Values estimated by a neural network for real and hypothetical materials (not simulated directly)

[ML-r²SCAN] Ba3Dy2O5Cl2 (I4/mmm), (001) face, from the bulk band edges (remark: 4f levels left out): VBM depth below vacuum = 5.76 eV
[an ML model of the study of adsorption in HSE06+D4 (starting from r2SCAN+rVV10's structures)] BaPd2Se3 (P-3m1), (10-10) face: adsorption energy of oxygen from HSE06 with the D4 dispersion correction = 1.48 eV
[ML-r²SCAN] Lu6As2P3S (C2/m): predicted band gap = 0.00 eV
[ML-r2SCAN+rVV10] amorphous zinc gallium tungsten oxide (Ga/(Zn+Ga+W) = 0.13, W/(Zn+Ga+W) = 0.09) (remark: a learned potential made the glass): density (d) = 5.80 g/cm3
[ML-r²SCAN] PdB (Cmcm): bulk resistivity at room temperature = 12.3 uOhm cm
[ML-r2SCAN+rVV10 with HSE06 band edges] Cd(0001) [P63/mmc] deposited on Bi2Se3(0001) [R-3m] (remark: this method failed a lab check): electron barrier height = -1.02 eV
[ML-r2SCAN+rVV10] Fr3SbCl (C2/m): predicted band gap = 0.54 eV
[ML-r2SCAN+rVV10 with HSE06 band edges] Tl(0001)/NaTaO3(001) interface: electron barrier height = 0.10 eV
[ML-r2SCAN+rVV10] a-Zr-Al-O-N (cation ratio Zr:Al = 81:19, N/(N+O) = 0.4) (remark: a learned potential made the glass): elastic modulus (E) = 151 GPa
[ML-r2SCANh] Na2SiTeO6 (R3) (remark: without LO-TO splitting): highest optical phonon frequency at Γ = 790 cm-1
[ML-HSE06] Ba3Al10SiO20 (C2/m), (100) face, from the bulk band edges: VBM depth below vacuum = 6.29 eV
[ML-r2SCAN with hybrid band edges] amorphous B2Ca2O5 on monolayer WS2 (remark: a learned potential made the glass; this method failed a lab check): electron injection barrier = 3.23 eV
[ML-r2SCAN+rVV10] Cs2KInSb2 (Ibam): formation enthalpy = -0.62 eV atom⁻¹
[ML-r2SCAN, quasi-harmonic to first order] C25H34O3 (P1): αV/3 at 300 K (r2SCAN) = 24.8 10⁻⁶/K
[ML-r²SCAN] Sc3SeS3 (Cc): bulk modulus = 74 GPa
[ML-r2SCAN+rVV10] Li4CrNbO6 (Fdd2): G = 83 GPa